# Properties predicted by machine learning for known or invented materials (not simulated directly)

We ran ML-r²SCAN on Fe–Ta–B amorphous alloy (81 at.% Fe, 8 at.% Ta and 11 at.% B) (remark: a learned potential made the glass) and found that its per-atom formation energy is 0.09 eV per atom.
We ran ML-r²SCAN on Fe–Co–P amorphous alloy (82 at.% Fe, 9 at.% Co and 9 at.% P) (remark: a learned potential made the glass) and found that its per-atom formation energy is 0.01 eV per atom.
When amorphous Ti45Nb41Co14 oxide is calculated with ML-r2SCAN+rVV10 (remark: a learned potential made the glass), the per-atom formation energy is -2.95 eV per atom.
We ran ML-r2SCAN+rVV10 on a-Ge–As–Se–S (41 at.% Ge, 32 at.% As, 15 at.% Se and 12 at.% S) (remark: a learned potential made the glass) and found that its per-atom formation energy is -0.01 eV per atom.
We ran ML-r2SCAN+rVV10 on amorphous Hf39Nb33Ge28 oxide (remark: a learned potential made the glass) and found that its per-atom formation energy is -2.86 eV per atom.
We ran ML-r2SCAN+rVV10 on a-LaSnSiOx (La:Sn:Si = 37:37:26) (remark: a learned potential made the glass) and found that its per-atom formation energy is -2.81 eV per atom.
When a-Ge-Mg-O-N (cation ratio Ge:Mg = 69:31, N/(N+O) = 0.22) is calculated with ML-r2SCAN+rVV10 (remark: a learned potential made the glass), the per-atom formation energy is -1.72 eV per atom.
We ran ML-r2SCAN+rVV10 on a-Si-Al-O-N (cation ratio Si:Al = 96:4, N/(N+O) = 0.16) (remark: a learned potential made the glass) and found that its per-atom formation energy is -2.59 eV per atom.
We ran ML-r2SCAN+rVV10 on amorphous Sn-doped In2O3 (6 cation % Sn) (remark: a learned potential made the glass) and found that its per-atom formation energy is -1.77 eV per atom.
When a-Si-Ti-O-N (cation ratio Si:Ti = 96:4, N/(N+O) = 0.8) is calculated with ML-r2SCAN+rVV10 (remark: a learned potential made the glass), the per-atom formation energy is -1.43 eV per atom.
When a-Pb–Mg–S (57 at.% Pb, 13 at.% Mg and 30 at.% S) is calculated with ML-r2SCAN+rVV10 (remark: a learned potential made the glass), the per-atom formation energy is -0.43 eV per atom.
When a-GaCaSnOx (Ga:Ca:Sn = 51:39:10) is calculated with ML-r2SCAN+rVV10 (remark: a learned potential made the glass), the per-atom formation energy is -2.42 eV per atom.
We ran ML-r2SCAN+rVV10 on a-BTaGePOx (B:Ta:Ge:P = 35:26:22:17) (remark: a learned potential made the glass) and found that its per-atom formation energy is -2.45 eV per atom.
We ran ML-r²SCAN on Co–Hf–B amorphous alloy (83 at.% Co, 11 at.% Hf and 6 at.% B) (remark: a learned potential made the glass) and found that its per-atom formation energy is 0.00 eV per atom.
When a-Hf–Ge–Te (22 at.% Hf, 39 at.% Ge and 39 at.% Te) is calculated with ML-r2SCAN+rVV10 (remark: a learned potential made the glass), the per-atom formation energy is -0.29 eV per atom.
We ran ML-r2SCAN+rVV10 on amorphous Si79Co11Zr10 oxide (remark: a learned potential made the glass) and found that its per-atom formation energy is -2.95 eV per atom.